- Al2Se3 (201) surface in Fd-3: ML-r2SCAN+rVV10 ionization potential 6.11 eV
- Mg4ZnO2(O2)4 (121) surface in I4/m: ML-r2SCAN ionization potential 5.44 eV